# Output of a DFT surrogate for possibly hypothetical materials (not simulated directly)

Rh3CrPt8 in Cmm2, orthorhombic; ML-DFT-r2SCAN; estimated energy band gap 0.00 eV